{"formula": "triclinic BaSrAs2S7", "sg": "P-1, triclinic", "xc": "ML-r2SCAN meta-GGA", "remark": "without LO-TO splitting", "highest Γ-point phonon frequency [1/cm]": 446}
{"formula": "monoclinic sodium indium tungstate (NaInW2O8)", "sg": "P2/c, monoclinic", "xc": "ML-r2SCAN meta-GGA", "remark": "without LO-TO splitting", "highest Γ-point phonon frequency [1/cm]": 950}
{"formula": "cubic In8Sb7N", "sg": "F-43m, cubic", "xc": "ML-r2SCAN meta-GGA", "remark": "without LO-TO splitting", "highest Γ-point phonon frequency [1/cm]": 311}
{"formula": "cubic LiMg3InPd3S8", "sg": "Fm-3m, cubic", "xc": "ML-r2SCAN meta-GGA", "remark": "without LO-TO splitting", "highest Γ-point phonon frequency [1/cm]": 366}
{"formula": "hexagonal strontium indate (SrIn2O4)", "sg": "P63, hexagonal", "xc": "ML-r2SCAN+U", "remark": "without LO-TO splitting", "highest Γ-point phonon frequency [1/cm]": 670}
{"formula": "monoclinic Pb2V3O9", "sg": "P21, monoclinic", "xc": "ML-PBEsol+U", "remark": "without LO-TO splitting", "highest Γ-point phonon frequency [1/cm]": 949}
{"formula": "tetragonal Li2MgSe2", "sg": "P42/nmc, tetragonal", "xc": "ML-HSEsol", "remark": "without LO-TO splitting", "highest Γ-point phonon frequency [1/cm]": 412}
{"formula": "monoclinic calcium hydroxide (Ca(OH)2)", "sg": "C2/c, monoclinic", "xc": "ML-HSE06 hybrid DFT", "remark": "without LO-TO splitting", "highest Γ-point phonon frequency [1/cm]": 3775}
{"formula": "triclinic Mg10Ge17Te7P10", "sg": "P1, triclinic", "xc": "ML-r2SCAN+rVV10", "remark": "without LO-TO splitting", "highest Γ-point phonon frequency [1/cm]": 403}
{"formula": "Ge2O3(SeO4)", "sg": "Pmn21", "xc": "ML-r2SCAN+rVV10", "remark": "without LO-TO splitting", "highest Γ-point phonon frequency [1/cm]": 1052}
{"formula": "tetragonal KLaSe4", "sg": "P4/nbm, tetragonal", "xc": "ML-r2SCAN+rVV10", "remark": "without LO-TO splitting", "highest Γ-point phonon frequency [1/cm]": 255}
{"formula": "orthorhombic Bi4Te3", "sg": "Cmcm, orthorhombic", "xc": "ML-r2SCAN+rVV10", "remark": "without LO-TO splitting", "highest Γ-point phonon frequency [1/cm]": 140}
{"formula": "α-calcium fluoride", "xc": "ML-r2SCAN+rVV10", "remark": "without LO-TO splitting", "highest Γ-point phonon frequency [1/cm]": 337}
{"formula": "Bi2O2(TeO3)", "sg": "P1", "xc": "ML-r2SCAN+rVV10", "remark": "without LO-TO splitting", "highest Γ-point phonon frequency [1/cm]": 757}
{"formula": "tetragonal Nb4SrSi", "sg": "P4/mcc, tetragonal", "xc": "ML-r2SCAN meta-GGA", "remark": "without LO-TO splitting", "highest Γ-point phonon frequency [1/cm]": 365}
{"formula": "rhombohedral NaBa3NbO6", "sg": "R-3c, rhombohedral", "xc": "ML-r2SCAN meta-GGA", "remark": "without LO-TO splitting", "highest Γ-point phonon frequency [1/cm]": 664}